{"formula": "ZnPd6Al", "sg": "Fm-3m, #225", "xc": "ML-r²SCAN", "electrical resistivity at 300 K [micro-ohm cm]": 21}
{"formula": "Hf4VO8", "sg": "Pmmn, #59", "xc": "ML-r²SCAN", "electrical resistivity at 300 K [micro-ohm cm]": 62}